Values estimated by a neural network for real and hypothetical materials:

tetragonal Fr4Ag3F10 (space group I4/mmm)
functional: ML-HSE06
estimated band gap: 0.00 eV

orthorhombic TiGeSe4 (space group Cmc21)
functional: ML-r²SCAN+rVV10
remark: without LO-TO splitting
highest zone-center phonon: 343 cm⁻¹

Cr5B4 (space group P4/m), (130) surface
functional: ML-RPBE
adsorption energy of O by RPBE: -1.28 eV

tetragonal VSn4GePO15 (space group I-4)
functional: ML-r²SCAN+U
shear modulus: 77 GPa

rhombohedral nitrogen dioxide(2-1-13) surface (space group R-3)
functional: ML-r²SCAN+rVV10
ionization energy: 7.19 eV

tetragonal TlAgS (space group P4/nmm)
functional: ML-r2SCAN
formation energy: -0.27 eV per atom

bcc Nb(110) contact on trigonal CaZn2As2(0001)
functional: ML-r²SCAN+rVV10 with HSE06 band edges
remark: this method failed a lab check
electron barrier: 0.59 eV

trigonal VW2Se2O4 (space group P3m1)
functional: ML-HSE06
estimated band gap: 0.40 eV

monoclinic TbScO2Se (space group P21/m), nitrogen incorporated on the selenium sublattice (N_{Se}), at the defect's most favorable μ limit
functional: ML-r²SCAN with HSE06 band edges
remark: further charges may be stable
formation energy with Fermi level in mid gap: 2.73 eV

trigonal ZnNiSnF6 (space group P312)
functional: ML-r²SCAN+U
estimated band gap: 3.63 eV

tetragonal ScNiPdAu (space group I-4m2), single Sc ↔ Au site swap, charge: 0
functional: ML-r2SCAN
energy to exchange two nearby atoms: 1.67 eV

NaCa6Y2O9 (space group P-31m)
functional: ML-r2SCAN
estimated band gap: 0.00 eV

rhombohedral Hf9Y7N24 (space group R-3)
functional: ML-r2SCAN
formation energy: -1.61 eV per atom

monoclinic NdYI3 (space group C2/m)
functional: ML-r²SCAN+rVV10
mean lattice thermal conductivity with one isotope of each element at 300 K by the Boltzmann equation in r2SCAN: 1.87 W/(m K)

triclinic bismuth niobate (space group P-1), hydrogen interstitial defect (H_{i})
functional: ML-HSE06
remark: further charges may be stable
transition level above valence band (0/-1): 3.54 eV

YAs/AlSb(001) Schottky junction
functional: ML-r2SCAN
interface energy: 0.70 J/m²

tetragonal Ti2Cu2Pa(201) surface (space group P4/mbm)
functional: an ML model of the study of adsorption in HSE06 (starting from r²SCAN's structures)
adsorption energy of H by HSE06: -1.14 eV

monoclinic Sr2YPaN4(111) surface (space group P2/m), from the bulk band edges
functional: ML-HSE06
ionization energy: 3.14 eV

AgMgGaSe3 (space group Cm), (101) surface
functional: an ML model of the study of adsorption in HSE06 (starting from r²SCAN's structures)
adsorption energy of O by HSE06: 1.40 eV

Sr(111)/calcium hexaboride-type YB6(111)
functional: ML-r²SCAN+rVV10
remark: this method failed a lab check
work of separation: 1.40 J/m²

rhombohedral Ba2MnCrO6 (space group R-3m)
functional: ML-r2SCAN
shear modulus: 59 GPa

melt-quenched amorphous HfO2–GeO2–La2O3 (63.2 mol% HfO2, 33.2 mol% GeO2, 3.6 mol% La2O3)
functional: ML-r²SCAN+rVV10
remark: a learned potential made the glass
Young's modulus: 113 GPa

melt-quenched amorphous Ni59Si8B33 (at.%)
functional: ML-r2SCAN
remark: a learned potential made the glass
formation energy: -0.21 eV/atom

tetragonal YCu2PuO2S2 (space group P4mm)
functional: ML-r²SCAN+rVV10, quasi-harmonic to first order
mean linear thermal expansion at 300 K by r2SCAN: 13.4 10⁻⁶/K